Neural-network predictions for possibly hypothetical materials.

Q: What does ML-r2SCAN with hybrid band edges give for the interface between Ga<sub>0.8</sub>Hf<sub>0.2</sub>O<sub>1.6</sub> and Ga<sub>2</sub>AsSb (remark: a learned potential made the glass; this method failed a lab check)?
A: The electron barrier is 0.79 eV.

Q: What does ML-r2SCAN with hybrid band edges give for amorphous Ti0.9Sc0.1O1.95 on InAs (remark: a learned potential made the glass; this method failed a lab check)?
A: The electron barrier is 2.01 eV.

Task: estimate the ML-r2SCAN with hybrid band edges result for the interface between Si<sub>0.5</sub>Al<sub>0.5</sub>O<sub>1.5</sub>N<sub>0.17</sub> and GaN (remark: a learned potential made the glass; this method failed a lab check).
Answer: electron barrier 3.39 eV

Q: What does ML-r2SCAN with hybrid band edges give for the interface between NbO<sub>1.52</sub>N<sub>0.65</sub> and GaN (remark: a learned potential made the glass; this method failed a lab check)?
A: The electron barrier is 0.18 eV.

Task: estimate the ML-r2SCAN with hybrid band edges result for the interface between Sc<sub>0.6</sub>Al<sub>0.4</sub>O<sub>1.5</sub> and 1L-WSe<sub>2</sub> (remark: a learned potential made the glass; this method failed a lab check).
Answer: electron barrier 1.91 eV

Task: estimate the ML-r2SCAN with hybrid band edges result for the interface between La<sub>0.8</sub>Zr<sub>0.2</sub>O<sub>1.6</sub> and GaN (remark: a learned potential made the glass; this method failed a lab check).
Answer: electron barrier 1.75 eV

Task: estimate the ML-r2SCAN with hybrid band edges result for the interface between B<sub>0.7</sub>Mg<sub>0.3</sub>O<sub>1.35</sub> and GaSb (remark: a learned potential made the glass; this method failed a lab check).
Answer: electron barrier 3.58 eV

Task: estimate the ML-r2SCAN with hybrid band edges result for amorphous Lu0.7Y0.3O1.5 on monolayer MoS2 (remark: a learned potential made the glass; this method failed a lab check).
Answer: electron barrier 3.32 eV